At the ML-DD-r2SCANH with spin-orbit coupling level, AlAs$_{6}$K$_{3}$Se$_{12}$ in P$\bar{3}$, #147 shows an estimated band gap of 2.28 eV.
At the ML-r2SCAN+rVV10 level, CaCl$_{3}$H$_{6}$Na$_{3}$Np in P$\bar{1}$, #2 shows a hole mass of 21.1 m_e.